## Sr2Si3CO10 (Pnma, No. 62), P substitutional on Si
ML-HSE06 results
remark: further charges may be stable
trap level E_t − E_v (+/0): 4.88 eV